Estimates, from a fitted model

Each compound, then its ML-estimated bandgap [electron volts]
SrSc2Tl6HgO14 2.3
Ba0.1Sr0.9Si2 (barium strontium silicide) 0.72
Cu2BeSnS4 (copper beryllium tin sulfide) (I-42m, No. 121) 1.6
Mo0.4W0.6S0.62Se1.38 1.7
Sb2Mo0.7Sn0.3O6 2.6
In0.14Ga0.86N (indium gallium nitride) 2.8
Sr7.2063Ca0.8007Ge2.043Bi7.949Se24 0.74
SbRhS4 1.2